Q: What does ML-r2SCAN+rVV10 give for Y<sub>3</sub>SbAs<sub>2</sub> [Immm]?
A: The ω<sub>p</sub> is 2.01 eV.

Q: What does ML-r2SCAN meta-GGA give for La8RhPd5 [I-4]?
A: The predicted bandgap energy is 0.00 eV.

Q: What does ML-r2SCAN+rVV10 give for CsSnTe2 [Pnc2]?
A: The effective mass of electrons is 0.53 m₀.

Q: What does ML-r2SCAN with HSE06 band edges give for Mo<sub>2</sub>B in contact with BeTe(001) (remark: this method failed a lab check)?
A: The Schottky barrier Φ<sub>n</sub> is 2.10 eV.

Task: estimate the ML-r2SCAN+rVV10 result for KMgF<sub>3</sub>(110) with a Ni(001) overlayer (remark: this method failed a lab check).
Answer: work of separation (WoS) 0.73 J/m2

Q: What does ML-r2SCAN meta-GGA give for a neutral oxygen vacancy defect in RbS<sub>2</sub>AtO<sub>8</sub> [C2/m] (μ_O at the O-rich limit)?
A: The formation enthalpy is 1.64 eV.

Task: estimate the ML-r2SCAN meta-GGA result for a dilute W dopant in Ru [P6<sub>3</sub>/mmc].
Answer: enthalpy of solution from the pure element -0.19 eV

Task: estimate the ML-r2SCAN+rVV10 result for a-Hf<sub>0.77</sub>La<sub>0.16</sub>Mg<sub>0.07</sub>O<sub>1.85</sub> (remark: a learned potential made the glass).
Answer: density ρ 8.61 g/cm3

Q: What does ML-r2SCAN meta-GGA give for ZnMg [Imm2]?
A: The predicted bandgap energy is 0.00 eV.

Q: What does ML-r2SCAN meta-GGA give for the (001) surface plane of LaZn<sub>3</sub> [Pmmm]?
A: The workfunction is 2.92 eV.

Q: What does ML-DFT-LDA give for Ti3Mg [Immm]?
A: The G-modulus is 44.6 GPa.

Task: estimate the ML-r2SCAN+rVV10 result for C2/c LuNbO4(22-1) on Fdd2 Ba3P4(100), fit 3 (remark: this method failed a lab check).
Answer: work of interfacial separation 1.03 J/m2

Task: estimate the ML-r2SCAN meta-GGA result for BaTb<sub>4</sub>U<sub>2</sub>Cu<sub>3</sub>O<sub>16</sub> [C2/c].
Answer: effective mass of a hole (m*<sub>h</sub>) 5.9 m₀

Task: estimate the ML-HSE06 on a learned potential's paths result for Na<sub>i</sub> diffusion in NaTa<sub>3</sub>O<sub>8</sub> [C2/c] (ion charge: 1, path: the easiest).
Answer: barrier height for migration 0.66 eV

Task: estimate the ML-r2SCAN+rVV10 result for a-Si<sub>0.07</sub>Sb<sub>0.12</sub>Se<sub>0.81</sub> (remark: a learned potential made the glass).
Answer: E<sub>form</sub> -0.08 eV/atom

Q: What does an ML model of the study of adsorption in HSE06+D4 (starting from r2SCAN+rVV10's structures) give for the (10-10) surface of HfAg2 [P63/mmc]?
A: The ΔE<sub>ads</sub>(CO) at the HSE06-D4 level is -2.65 eV.